Output of a DFT surrogate for possibly hypothetical materials (not first-principles results).

[ML-r2SCAN+rVV10] amorphous AgGeTe (atomic ratio Ag:Ge:Te = 40:14:46) (remark: a learned potential made the glass): mass density ρm = 6.94 g cm⁻³
[ML-r2SCAN] amorphous WBN (atomic ratio W:B:N = 51:19:30) (remark: a learned potential made the glass): mass density ρm = 14.18 g cm⁻³
[ML-r2SCAN+rVV10] amorphous GeSbSe (atomic ratio Ge:Sb:Se = 16:5:79) (remark: a learned potential made the glass): mass density ρm = 4.31 g cm⁻³
[ML-r2SCAN+rVV10] amorphous Sn45Zr29As26 oxide (remark: a learned potential made the glass): mass density ρm = 5.58 g cm⁻³
[ML-r2SCAN+rVV10] amorphous In17.6Te9.9Zn5.7Ti5O61.8 (remark: a learned potential made the glass): mass density ρm = 5.97 g cm⁻³
[ML-r2SCAN] amorphous FePb (atomic ratio Fe:Pb = 83:17) (remark: a learned potential made the glass): mass density ρm = 8.58 g cm⁻³
[ML-r2SCAN+rVV10] amorphous GeSiTeS (atomic ratio Ge:Si:Te:S = 28:29:32:11) (remark: a learned potential made the glass): mass density ρm = 4.27 g cm⁻³
[ML-r2SCAN+rVV10] amorphous Ni58Si24Ti18 oxide (remark: a learned potential made the glass): mass density ρm = 4.16 g cm⁻³
[ML-r2SCAN+rVV10] amorphous Si–Hf–O–N (21.7 at.% Si, 14.4 at.% Hf, 47.3 at.% O and 16.6 at.% N) (remark: a learned potential made the glass): mass density ρm = 5.39 g cm⁻³
[ML-r2SCAN+rVV10] amorphous Hf82Zr9Lu5Al4 oxide (remark: a learned potential made the glass): mass density ρm = 8.96 g cm⁻³
[ML-r2SCAN] amorphous FeMoB (atomic ratio Fe:Mo:B = 56:12:32) (remark: a learned potential made the glass): mass density ρm = 7.52 g cm⁻³
[ML-r2SCAN+rVV10] amorphous GeTeSe (atomic ratio Ge:Te:Se = 9:50:41) (remark: a learned potential made the glass): mass density ρm = 5.09 g cm⁻³